Throughout this document, values are a machine-learned model's estimates of what the named functional would produce, not calculations or measurements. Some random noise has been added.

This section concerns an iron-for-germanium substitution paired with a ruthenium interstitial in zinc-blende SiGe (F-43m, ordered arrangement of the alloy atoms), whose association energy (> 0 is attractive) for neutral pair from neutral constituents in ML-predicted DFT-HSE06 is 1.7 eV.
For the complex formed by a nitrogen interstitial and carbon at the nitrogen position in gallium nitride (GaN), the ML-predicted DFT-HSE06 binding energy Eb for neutral pair from neutral constituents (positive means attraction) is 2.3 eV.
Within ML-predicted DFT-r2SCAN, the segregation energy (minimum dopant energy over interface sites minus its energy within the semiconductor) for titanium at an interstitial site at the junction of Sb and Ge(110) (remark: an idealized interface) comes to about -1.0 eV.
Question: For H at an interstitial site adjacent to Zn at an interstitial site in tetragonal TiSrO3 (I4/mcm), what is the association energy (energy cost of separating the pair) for neutral defects in ML-predicted DFT-HSE06? Answer: 0.79 eV.
Question: For zirconium substituting for zinc adjacent to nitrogen substituting for tellurium (Zr_Zn–N_Te) in cubic ZnTe, what is the binding energy (neutral pair from neutral constituents, energy released on pairing) in ML-predicted DFT-HSE06? Answer: about 3.07 eV.
In this work, the segregation energy per dopant atom for fluorine at an interstitial site at the Zr (hcp)/Si(111) interface (remark: an idealized interface) at the ML-predicted DFT-r2SCAN level is -2.8 eV.
The table lists the ML-predicted DFT-r2SCAN segregation energy (dopant energy at the best interface site minus that inside the semiconductor) for an extra palladium atom between lattice sites where amorphous Dy0.6Hf0.4O1.7 meets SiGe3(001) (remark: an idealized interface; a learned potential made the glass) as -1.5 eV.
In this work, the binding energy of the complex (neutral pair from neutral constituents, > 0 is attractive) for the F_Te–H_i complex in zinc telluride (ZnTe) at the ML-predicted DFT-HSE06 level is about 2.0 eV.
Note on a substitutional Sc atom complexed with Na in an interstitial position (Sc_Si–Na_i) in diamond cubic silicon (Fd-3m): binding energy (positive if they attract) (between neutral defects) with ML-predicted DFT-HSE06 is 2.3 eV.
ML-predicted DFT-HSE06 puts the neutral-interstitial binding energy for one chromium atom in an interstitial position held at a complex of one vacancy and four As on adjoining lattice sites in silicon-I at 1.5 eV.
For a layer of Cu(111) on a substrate of B-terminated NbB2(0001) with hydrogen impurities at 1.1e15 cm⁻² sandwiched between them (remark: this method has passed no lab check, and failed one on pairs that react), the work of separation (relaxed separated slabs minus the joined interface, per unit area, with the impurity on its preferred side) at the ML-predicted r2SCAN+rVV10 level of theory is about 1.4 J m-2.
If you need the binding energy (positive if they attract) (between neutral defects) for Feᵢ-Oᵢ in diamond cubic silicon, ML-predicted DFT-HSE06 gives about 0.67 eV.
For a vacancy with four Be on neighbouring lattice sites in germanium (Ge), the cluster binding energy (isolated neutral vacancy and dopants minus the neutral cluster) at the ML-predicted DFT-HSE06 level of theory is 2.6 eV.
In the case of a complex of one vacancy and three Mg and one Sb on adjoining lattice sites in diamond cubic silicon, the total complex binding energy (summed formation energies of the neutral constituents minus that of the neutral cluster) from ML-predicted DFT-HSE06 is 6.68 eV.
The ML-predicted DFT-HSE06 prediction for the binding energy (energy cost of separating the pair) for neutral pair from neutral constituents of N at an interstitial site paired with Ru on the Sr site (N_i–Ru_Sr) in tetragonal SrTiO3 (I4/mcm) is 4.6 eV.
With ML-predicted r2SCAN+rVV10, the relaxed film-substrate work of separation for Pt(111) on SrF2(110) with fluorine at 12.8 atoms per nm² where the two meet (remark: this method failed a lab check: a work of adhesion's change between two substrates) is 0.8 J m-2.
Entry for Ag(111) on IrO2(100) with 11.3 nitrogen atoms per square nanometre trapped beneath the film (remark: not checked against measurements): ML-predicted DFT-r2SCAN interfacial work of separation (both surfaces relaxed, impurity retained by the one that binds it more strongly) = 0.1 J m-2.
For the association energy (> 0 is attractive) for neutral pair from neutral constituents for F_C-Au_Si in 3C-SiC, the ML-predicted DFT-HSE06 value is 4.2 eV.
